compound & theory & remark & barrier height Φ$_{Bn}$ [eV] \\
\hline
ML PtS$_{2}$ on a Sn (101) electrode & ML-r2SCAN+rVV10 with HSE06 band edges & this method failed a lab check & 0.78 \\
ML PdS$_{2}$ on a RuAl (110) electrode & ML-r2SCAN+rVV10 with HSE06 band edges & this method failed a lab check & 0.83 \\
ML MoS$_{2}$ on a Pd (100) electrode & ML-r2SCAN+rVV10 with HSE06 band edges & this method failed a lab check & 0.94 \\
ML GeS on a VN (100) electrode & ML-r2SCAN+rVV10 with HSE06 band edges & this method failed a lab check & 0.52 \\
ML PtSe$_{2}$ on a Zr (10$\bar{1}$0) electrode & ML-r2SCAN+rVV10 with HSE06 band edges & this method failed a lab check & 1.66 \\
ML Bi$_{2}$Se$_{3}$ on a Bi (0001) electrode & ML-r2SCAN+rVV10 with HSE06 band edges & this method failed a lab check & -0.77 \\
ML MoSSe (S side down) on a Sb (01$\bar{1}$2) electrode & ML-r2SCAN+rVV10 with HSE06 band edges & this method failed a lab check & 0.24 \\
ML PtS$_{2}$ on a Zn (10$\bar{1}$0) electrode & ML-r2SCAN+rVV10 with HSE06 band edges & this method failed a lab check & 0.78 \\
ML WSi$_{2}$N$_{4}$ on an Au (100) electrode & ML-r2SCAN+rVV10 with HSE06 band edges & this method failed a lab check & 1.48 \\
ML PtS$_{2}$ on an Au (100) electrode & ML-r2SCAN+rVV10 with HSE06 band edges & this method failed a lab check & 0.91 \\
monolayer GaTe on HfSiS & ML-r2SCAN+rVV10 with HSE06 band edges & this method failed a lab check & 1.14 \\
ML MoS$_{2}$ on a Rh (110) electrode & ML-r2SCAN+rVV10 with HSE06 band edges & this method failed a lab check & 0.85 \\
ML SnS on a Ta (110) electrode & ML-r2SCAN+rVV10 with HSE06 band edges & this method failed a lab check & 1.01 \\
ML GeSe on an Ag (110) electrode & ML-r2SCAN+rVV10 with HSE06 band edges & this method failed a lab check & 0.74 \\
monolayer h-BN on Ni(100) & ML-r2SCAN+rVV10 with HSE06 band edges & this method failed a lab check & 2.19 \\
monolayer phosphorene on Ti2CCl2 & ML-r2SCAN+rVV10 with HSE06 band edges & this method failed a lab check & 0.81 \\
ML ZrS$_{3}$ on a Sn (101) electrode & ML-r2SCAN+rVV10 with HSE06 band edges & this method failed a lab check & 0.10 \\
monolayer PdSe2 on Sb(0001) & ML-r2SCAN+rVV10 with HSE06 band edges & this method failed a lab check & 0.77 \\
ML ZrS$_{3}$ on a Ti$_{3}$C$_{2}$Cl$_{2}$ electrode & ML-r2SCAN+rVV10 with HSE06 band edges & this method failed a lab check & 0.18 \\
monolayer MoSSe (S side down) on Ni(100) & ML-r2SCAN+rVV10 with HSE06 band edges & this method failed a lab check & 0.68 \\
ML GaS on a NbN (100) electrode & ML-r2SCAN+rVV10 with HSE06 band edges & this method failed a lab check & 0.33 \\
ML BiOCl on a TaS$_{2}$ electrode & ML-r2SCAN+rVV10 with HSE06 band edges & this method failed a lab check & 1.42 \\
ML α-In$_{2}$Se$_{3}$ (tetrahedral In down) on a TiN (100) electrode & ML-r2SCAN+rVV10 with HSE06 band edges & this method failed a lab check & -0.11 \\
ML WSSe (S side down) on an Au (110) electrode & ML-r2SCAN+rVV10 with HSE06 band edges & this method failed a lab check & 0.48 \\